{"formula": "amorphous (Y2O3)0.46(SiO2)0.423(TiO2)0.117", "xc": "ML-r2SCAN", "remark": "a learned potential made the glass", "formation energy [eV/atom]": -3.47}
{"formula": "SnO2", "sg": "P42/mnm", "case": "Al on the Sn site (Al_Sn)", "xc": "ML-r2SCAN", "remark": "further charges may be stable", "transition level above valence band (0/-1) [eV]": 0.89}
{"formula": "TaW", "sg": "Cmmm", "case": "(010) surface", "xc": "an ML model of the study of adsorption in HSE06 (starting from r2SCAN's structures)", "adsorption energy of CO by HSE06 [eV]": -2.65}
{"formula": "Al3Au on a ZrO2 substrate", "xc": "ML-r2SCAN", "remark": "a learned potential made the glass", "unrelaxed work of separation [J/m²]": 2.16}
{"formula": "Sn0.6Hf0.4O1.7/SiGe3", "xc": "ML-r2SCAN with hybrid band edges", "remark": "a learned potential made the glass; this method failed a lab check", "electron barrier [eV]": 0.16}
{"formula": "Sr2TiSc2O7", "sg": "P-421m", "xc": "ML-r2SCAN+U", "mean electron effective mass [electron masses]": 2.35}
{"formula": "amorphous Ge79Mg21 oxide", "xc": "ML-r2SCAN+rVV10", "remark": "a learned potential made the glass", "Young's modulus [GPa]": 66}
{"formula": "LiSc2TaO6", "sg": "R3", "xc": "ML-r2SCAN", "predicted band gap [eV]": 4.77}
{"formula": "RuIr2Pd2", "sg": "R-3m", "xc": "ML-r2SCAN", "shear modulus [GPa]": 122}
{"formula": "MgTa2O4", "sg": "Pnnm", "case": "(001) surface, from the bulk band edges", "xc": "ML-HSE06", "ionization potential [eV]": 3.78}
{"formula": "MgGeRh4Zn2", "sg": "P4/mmm", "xc": "ML-r2SCAN", "resistivity at 300 K [μΩ cm]": 4.54}
{"formula": "LiRe4N3", "sg": "P-6m2", "xc": "ML-r2SCAN", "formation energy [eV per atom]": -0.26}